# Predictions of a model fitted to DFT for known or invented materials

ML-r²SCAN run on Mo(N) alloy at 650 K finished: free energy of solute segregation to grain boundaries = -2.13 eV
ML-r2SCAN+rVV10 with HSE06 band edges run on GeS(100) [Pnma] contacted by ErAs(100) [Fm-3m] (remark: this method failed a lab check; 4f levels left out) finished: Schottky barrier Φn = 0.85 eV
ML-r²SCAN run on amorphous Si60Al28Ti12 oxynitride with 21% N (remark: a learned potential made the glass) finished: E_form = -2.53 eV per atom
ML-HSE06+D3 run on TbMgTlCdTe4 in P1, triclinic (remark: 4f levels left out) finished: estimated band gap Eg = 1.84 eV
ML-r²SCAN run on Nd3Pd5Sn5 in C2/m, (31-2) surface finished: H2O adsorption energy (r2SCAN) = -0.85 eV
ML-r2SCAN+rVV10 run on RuAl(110) on top of MgTiO3(0001) (remark: this method failed a lab check) finished: reversible work per unit area to separate the interface into two free surfaces = 0.95 J m⁻²
ML-RPBE run on Ca2Au2SbAs in P3m1, trigonal, (01-13) slab finished: energy of hydrogen adsorption with the revised Perdew–Burke–Ernzerhof (RPBE) functional = -0.02 eV
ML-r²SCAN run on Sr6As3IrO17 in R-3m, rhombohedral finished: effective mass of a hole (m*h) = 7.5 m_e
ML-r²SCAN run on Sc3HfN4 in Pm-3m, cubic finished: electrical resistivity at 300 K = 10.8 μΩ·cm
ML-r2SCAN with HSE06's shift run on amorphous P42Si29B29 oxide (remark: a learned potential made the glass; this method failed a lab check) finished: estimated Tauc gap energy ET = 7.66 eV
ML-r²SCAN run on Ni3Pb3Mo4 in P4/m, tetragonal, (111) slab finished: surface energy = 1.05 J m⁻²
ML-r2SCAN+rVV10 run on Co2B(101) [I4/mcm] covered by PaAs2(001) [P4/nmm] (remark: this method failed a lab check) finished: work per unit area to separate the interface into two free surfaces = 2.87 J m⁻²
ML-r²SCAN run on F in Al at 700 K finished: free energy of solute segregation to grain boundaries = -0.74 eV
ML-r2SCAN+rVV10 run on Ni(111) on B-ended TiB2(0001) (aluminium diboride structure) (remark: this method failed a lab check) finished: reversible work per unit area to separate the interface into two free surfaces = 5.13 J m⁻²
ML-r2SCAN+rVV10 run on Ta2Re in I4/mmm, tetragonal, neutral Ta vacancy, Ta-rich finished: defect formation enthalpy ΔHf = 4.49 eV
ML-HSE run on GaSeI in Pca21, (100) surface, from the bulk band edges finished: ionization energy = 6.52 eV
ML-r²SCAN run on a-(Al2O3)0.577(Ta2O5)0.225(SiO2)0.198 (remark: a learned potential made the glass) finished: E_form = -3.05 eV per atom
ML-HSE06 with spin–orbit coupling run on InAs0.125P0.4375Sb0.4375/InAs1−xPx (x = 0.6875) interface, pseudomorphic on In0.125Al0.875Sb(001) (remark: this method failed a lab check) finished: ΔEc (InAs0.3125P0.6875 relative to InAs0.125P0.4375Sb0.4375) = -0.10 eV
ML-r2SCAN+rVV10 run on LaSc2InC5 in P63/mmc, (10-11) surface finished: surface energy = 1.35 J m⁻²
ML-HSE run on As4SeS2 in Pnma, orthorhombic finished: estimated band gap Eg = 2.44 eV
ML-r²SCAN run on Hf5Rh6Pd in Immm finished: compression modulus = 196 GPa
ML-r²SCAN run on La2Ga8IrO11 in R3m, rhombohedral (remark: without LO-TO splitting) finished: highest Γ-point phonon frequency = 723 cm⁻¹
ML-r²SCAN run on Be3Y2O5Cl2 in I4/mmm, tetragonal finished: estimated band gap Eg = 5.23 eV
ML-RPBE run on Lu4U12Cu15Pt5Pb20 in R3m, (0001) surface finished: energy of oxygen adsorption with the revised Perdew–Burke–Ernzerhof (RPBE) functional = -1.71 eV